Estimated by a model fitted to DFT

cubic Rh(111)/SiO2(100) [I-42d] / estimated r2SCAN+rVV10 (remark: this method failed a lab check: work of separation) / work of separation W_sep: 2.04 J/m²